These calculated values have been blurred a little, so none is exact.

The approximate r2SCAN result for the shift of the VBO and CBO (AlAs − GaAs) of Sc replacing Al or Ga at the interface of AlAs grown on GaAs(001) (1.56×10¹⁴ per cm²) is 0.0 eV.
The E(solute at interface) − E(solute in bulk AlN) for F_i at the AlN/GaN(0001) heterointerface (2.85×10¹⁴ per cm²), according to approximate r2SCAN, is about -0.18 eV.
Approximate HSE06 predicts the ΔE$_{m}$ for 3D migration for Ni migration by the interstitial mechanism in CaF2 (Fm-3m, fluorite-type, charge 0) to be about 1.0 eV.
Modelling Ru solute in Rh at 550 K with approximate r2SCAN, one finds that the E$_{seg}$ at the most stable site is about -0.16 eV.
Within approximate r2SCAN with HSE06 band edges, the Schottky barrier Φ$_{p}$ for a largely disordered Ba$_{3}$Ta gate electrode on a-ZrO$_{2}$, with 4.5 interfacial O atoms per nm² (remark: a learned potential made the glass; doubtful) comes to 4.6 eV.
Evaluating the Schottky barrier Φ$_{p}$ for a film of orthorhombic PdGe(111) on cubic Si(111) (remark: this method failed a lab check: a barrier's change between two metals on one substrate) with approximate r2SCAN+rVV10 with HSE06 band edges gives 0.64 eV.
Checked the approximate HSE06 transition level ε(2−/−) measured down from the CBM for a defect pair of a Mg atom occupying an Al lattice site and an Al vacancy (MgAl–VAl) in alpha-aluminium oxide (#167) (remark: Mg_Al–v_Al can rearrange into a lower defect) and got 6.46 eV.
Evaluating the work per unit area to separate the interface into two free surfaces for P63mc CdSe(10-10) on F-43m GaN(100) with approximate r2SCAN+rVV10 gives about 1.8 J/m2.
For reference, the approximate r2SCAN+rVV10 with HSE06 band edges valence band step from CaO to Zr$_{3}$GeO$_{8}$ for I-42m Zr3GeO8(001) on Fm-3m CaO(100) is -2.3 eV.
What does approximate r2SCAN give for the E(solute at interface) − E(solute in bulk Si$_{0.5}$Ge$_{0.5}$) of Al in place of Ge or Si at the interface of Si0.5Ge0.5 on Ge(001) (1.55×10¹⁴ per cm²) (remark: the alloy is an ordered stand-in)? about -0.21 eV.
The approximate r2SCAN with HSE06 band edges number for the Schottky barrier Φ$_{n}$ of TiAl/Ge(111) (remark: this method failed its lab check) is about 0.61 eV.
In this work, the work per unit area to separate the interface into two free surfaces for P6/mmm SrAg5(0001) on P63/mmc Ti3Al(0001) at the approximate r2SCAN+rVV10 level is about 2.7 J/m2.
For Nb$_{3}$Ga/CdZnTe$_{2}$(001) (remark: this method failed its lab check), the approximate r2SCAN with HSE06 band edges Schottky barrier Φ$_{n}$ is about 0.8 eV.
For the ZrC(100)/1L-Sb$_{2}$Te$_{3}$ junction, we find the approximate r2SCAN+rVV10 unrelaxed work of separation W$_{sep}$ to be about 0.40 J/m2.
The entry for Ga on Si's site next to P on Si's site in alpha-quartz SiO2 (P3221) records the approximate HSE06 pair binding energy for E$_{F}$ = E$_{v}$ + E$_{g}$/2 (positive = bound) as 1.66 eV.
